{"formula": "Tl2ReCl6", "sg": "Fm-3m", "xc": "ML-HSE06", "electronic zero-frequency reflectivity R(0)": 0.107}
{"formula": "CdO10N2H8I2", "sg": "Cmmm", "xc": "ML-HSE06", "electronic zero-frequency reflectivity R(0)": 0.0623}
{"formula": "Sr2Zn(AsO4)2", "sg": "C2/m", "xc": "ML-HSE06", "electronic zero-frequency reflectivity R(0)": 0.0674}
{"formula": "Sr2CuO2Cl", "sg": "R-3m", "xc": "ML-r2SCAN", "electronic zero-frequency reflectivity R(0)": 0.091}
{"formula": "TlRuO4", "sg": "P21/c", "xc": "ML-r2SCAN+U and HSE06", "electronic zero-frequency reflectivity R(0)": 0.260}
{"formula": "Rb3SbSe4", "sg": "R3c", "xc": "ML-r2SCAN and r2SCAN+rVV10", "electronic zero-frequency reflectivity R(0)": 0.117}
{"formula": "K2LiBO3", "sg": "C2", "xc": "ML-r2SCAN and HSE06", "electronic zero-frequency reflectivity R(0)": 0.0468}
{"formula": "K6Si2O7", "sg": "P21/c", "xc": "ML-HSE06", "electronic zero-frequency reflectivity R(0)": 0.0441}
{"formula": "Lu2P4O13", "sg": "C2221", "xc": "ML-r2SCAN", "electronic zero-frequency reflectivity R(0)": 0.0579}
{"formula": "BiCa2VO6", "sg": "Cmcm", "xc": "ML-HSE06", "electronic zero-frequency reflectivity R(0)": 0.096}
{"formula": "PAg2AlS4", "sg": "I-42m", "xc": "ML-HSE06", "electronic zero-frequency reflectivity R(0)": 0.175}
{"formula": "Cs2Se2O8", "sg": "Fmm2", "xc": "ML-HSE06", "electronic zero-frequency reflectivity R(0)": 0.0455}
{"formula": "Rb9Mn4Tl3O20", "sg": "Cm", "xc": "ML-HSE06", "electronic zero-frequency reflectivity R(0)": 0.077}
{"formula": "Tl2PdF6", "sg": "P-3m1", "xc": "ML-HSE06", "electronic zero-frequency reflectivity R(0)": 0.086}
{"formula": "MnFe3Se5", "sg": "Cmcm", "xc": "ML-r2SCAN+U and HSE06", "electronic zero-frequency reflectivity R(0)": 0.275}
{"formula": "KRbLi4B2Te6", "sg": "Pnma", "xc": "ML-HSE06", "electronic zero-frequency reflectivity R(0)": 0.130}